Surrogate-model predictions

Au(100) [Fm-3m] with an YH2(110) [Fm-3m] overlayer was studied in surrogate r2SCAN+rVV10, where its interfacial work of separation equals 2.23 J/m². Within surrogate r2SCAN+rVV10, Ca2Si(011) [Pnma] with a Ca2Sn(001) [Pnma] overlayer is found to have an interfacial work of separation of 1.15 J/m². TaGe2(10-10) [P6222] with a TiSi(210) [Pnma] overlayer was studied in surrogate r2SCAN+rVV10, where its interfacial work of separation equals 2.8 J/m². Within surrogate r2SCAN+rVV10, Sr3SiO(010) [Pnma] with a RbH(110) [Fm-3m] overlayer is found to have an interfacial work of separation of 0.65 J/m². Within surrogate r2SCAN+rVV10, CaF2(110) [Fm-3m] with a CaMg2As2(0001) [P-3m1] overlayer is found to have an interfacial work of separation of 1.02 J/m². Within surrogate r2SCAN+rVV10, Cr2O3(01-12) [R-3c] with a ZnO(0001)A [P63mc] overlayer is found to have an interfacial work of separation of 1.24 J/m². Within surrogate r2SCAN+rVV10, GeTe(110) [Fm-3m] with a ZrS3(001) [P21/m] overlayer is found to have an interfacial work of separation of 0.3 J/m². Within surrogate r2SCAN+rVV10, PdS(110) [P42/m] with a NaI(110) [Fm-3m] overlayer is found to have an interfacial work of separation of 0.42 J/m². Fm-3m Au(100) on P21/m ZrTe3(001) was studied in surrogate r2SCAN+rVV10, where its interfacial work of separation equals 1.16 J/m². GaN(10−10) with a Ga(010) overlayer was studied in surrogate r2SCAN+rVV10 (remark: this method failed its lab check), where its interfacial work of separation equals 1.97 J/m². LaTaO4(001) [P21/c] with a Co2MnSi(110) [Fm-3m] overlayer was studied in surrogate r2SCAN+rVV10 (remark: this method failed a lab check: work of separation), where its interfacial work of separation equals 0.95 J/m². Ta4AlC3(0001) [P63/mmc] with a TaB2(0001) [P6/mmm] overlayer was studied in surrogate r2SCAN+rVV10, where its interfacial work of separation equals 6.51 J/m². AcH2(111) [Fm-3m] with a NbRh3(111) [Pm-3m] overlayer was studied in surrogate r2SCAN+rVV10, where its interfacial work of separation equals 2.73 J/m². Cs(110) [Im-3m] with a PtIn2(111) [Fm-3m] overlayer was studied in surrogate r2SCAN+rVV10, where its interfacial work of separation equals 0.77 J/m². Within surrogate r2SCAN+rVV10, Co2MnSi(110) [Fm-3m] with a TiSi2(001) [Fddd] overlayer is found to have an interfacial work of separation of 3.92 J/m². Within surrogate r2SCAN+rVV10, CuAlO2(01-12) [R-3m] with an Y2Ge2O7(100) [P43212] overlayer is found to have an interfacial work of separation of 0.97 J/m². Within surrogate r2SCAN+rVV10, P4/mmm NbIr(101) on F-43m AlSb(111)A (remark: this method failed a lab check: work of separation) is found to have an interfacial work of separation of 2.58 J/m². Within surrogate r2SCAN+rVV10, PrH2(111) [Fm-3m] with a Ta2Se3(10-1) [P21/m] overlayer is found to have an interfacial work of separation of 1.18 J/m². P63/mmc TiSe(10-10) on Pbcm TlF(100) was studied in surrogate r2SCAN+rVV10 (remark: this method failed a lab check: work of separation), where its interfacial work of separation equals 0.23 J/m². RbLuSe2(0001) [R-3m] with a BaSiF6(11-20) [R-3m] overlayer was studied in surrogate r2SCAN+rVV10, where its interfacial work of separation equals 0.33 J/m². Ni(111) [Fm-3m] with an YMg(100) [Pm-3m] overlayer was studied in surrogate r2SCAN+rVV10, where its interfacial work of separation equals 3.68 J/m². Within surrogate r2SCAN+rVV10, NbSi2(10-11) [P6222] with an Ac(111) [Fm-3m] overlayer is found to have an interfacial work of separation of 2.6 J/m². RbLuSe2(11-20) [R-3m] with a Pm(0001) [P63/mmc] overlayer was studied in surrogate r2SCAN+rVV10 (remark: this method failed a lab check: work of separation), where its interfacial work of separation equals 1.21 J/m². WC(10-10) [P-6m2] with a ZrSi(010) [Cmcm] overlayer was studied in surrogate r2SCAN+rVV10, where its interfacial work of separation equals 3.76 J/m². Within surrogate r2SCAN+rVV10, Hf(10-10) [P63/mmc] with a Dy(0001) [P63/mmc] overlayer is found to have an interfacial work of separation of 2.93 J/m². Within surrogate r2SCAN+rVV10, P-6m2 LiPd(10-11) on P212121 BaGeO3(001) (remark: this method failed a lab check: work of separation) is found to have an interfacial work of separation of 1.28 J/m². Within surrogate r2SCAN+rVV10, Ti5Te4(110) [I4/m] with a HoTl(110) [Pm-3m] overlayer is found to have an interfacial work of separation of 1.2 J/m². Within surrogate r2SCAN+rVV10, NiF2(110) [P42/mnm] with a TiIr3(110) [Pm-3m] overlayer (remark: this method failed a lab check: work of separation) is found to have an interfacial work of separation of 1.36 J/m². Within surrogate r2SCAN+rVV10, HfTe5(021) [Cmcm] with an Y3Ge4(001) [Cmcm] overlayer is found to have an interfacial work of separation of 1.15 J/m². Rh(111) [Fm-3m] with a Pd4Se(001) [P-421c] overlayer was studied in surrogate r2SCAN+rVV10, where its interfacial work of separation equals 3.55 J/m². Within surrogate r2SCAN+rVV10, AgBr(100) [Fm-3m] with a MoP(0001) [P-6m2] overlayer (remark: this method failed a lab check: work of separation) is found to have an interfacial work of separation of 2.05 J/m². Within surrogate r2SCAN+rVV10, Nb2B3(010) [Cmcm] with a Nb4AlC3(0001) [P63/mmc] overlayer is found to have an interfacial work of separation of 4.21 J/m².